Machine-learning estimates, not calculations

Crystal & Theory & Remark & Work of separation [J/m²] \\
\hline
tetragonal IrO₂(101)/cubic MgPd(110) & ML-r2SCAN+rVV10 & - & 2.81 \\
cubic Ca(111)/hexagonal WN(101̄0) & ML-r2SCAN+rVV10 & - & 2.37 \\
tetragonal K₂PtCl₄(111)/orthorhombic MgGeN₂(100) & ML-r2SCAN+rVV10 & - & 0.71 \\
cubic LuS(100)/cubic MgPd(100) & ML-r2SCAN+rVV10 & - & 2.25 \\
hexagonal Zr₃Al₃C₅(0001)/rhombohedral ZnGeO₃(0001) & ML-r2SCAN+rVV10 & this method failed a lab check: work of separation & 1.76 \\
hexagonal BeO(0001)A/monoclinic ZnSiO₃(100) & ML-r2SCAN+rVV10 & - & 1.79 \\
cubic V₃Si(110)/cubic Fe(110) & ML-r2SCAN+rVV10 & - & 4.8 \\
tetragonal Zr₃Si(100)/orthorhombic Na₂PtO₂(011) & ML-r2SCAN+rVV10 & this method failed a lab check: work of separation & 1.49 \\
tetragonal HgCdTe₂(001) [zincblende (100)]/cubic NaI(110) & ML-r2SCAN+rVV10 & - & 0.26 \\
Ca(111) on TiSi2(010) (C49 structure) & ML-r2SCAN+rVV10 & this method has passed no lab check, and failed one on pairs that react & 2.02 \\
Ce(001) in contact with thortveitite-structured Y₂Si₂O₇(111) & ML-r2SCAN+rVV10 & this method failed a lab check: a work of adhesion's change between two substrates & 1.39 \\
P-31c Ti3O(0001) on Fm-3m HfB12(111) & ML-r2SCAN+rVV10 & - & 8.7 \\
orthorhombic PdSi(101)/rhombohedral RbNdO₂(101̄4) & ML-r2SCAN+rVV10 & this method failed a lab check: work of separation & 0.9 \\
monoclinic Ta₂O₅(111)/monoclinic InTaO₄(010) & ML-r2SCAN+rVV10 & - & 1.33 \\
TiAl(101) in contact with N-ended ε-Fe2N-structured Ta₂N(0001) & ML-r2SCAN+rVV10 & this method has passed no lab check, and failed one on pairs that react & 3.73 \\
tetragonal LaSF(001)/tetragonal HfO₂(001) & ML-r2SCAN+rVV10 & - & 0.68 \\
orthorhombic SrRuO₃(010)/cubic ScAl₃(110) & ML-r2SCAN+rVV10 & - & 4.3 \\
Fm-3m PbF2(110) on Immm CsS(101) & ML-r2SCAN+rVV10 & - & 0.42 \\
P-3m1 MgBr2(0001) on R-3c TeO3(10-11) & ML-r2SCAN+rVV10 & - & 0.2 \\
cubic PaIr₃(100)/hexagonal SrAg₅(0001) & ML-r2SCAN+rVV10 & - & 3.14 \\
Pm-3m HoRh(100) on Pm-3m ScPt(111) & ML-r2SCAN+rVV10 & - & 3.81 \\
F-43m GaAs(110) on Pnma LaAsTe(001) & ML-r2SCAN+rVV10 & - & 0.56 \\
Cu₃Au(111) in contact with CrB-structured YSi(111) & ML-r2SCAN+rVV10 & this method has passed no lab check, and failed one on pairs that react & 2.34 \\
rhombohedral RbHoS₂(0001)/rhombohedral CrGeTe₃(0001) & ML-r2SCAN+rVV10 & - & 0.24 \\